LaPd2Sb2Sr [P63/mmc]
functional: ML-r2SCAN+rVV10
root-mean-square Fermi velocity: 6.49 ×10⁵ m/s

B3Ga20Ho5Zn2 [P6/mmm]
functional: ML-r²SCAN
real part of the dielectric constant at a wavelength of 633 nm: -14.4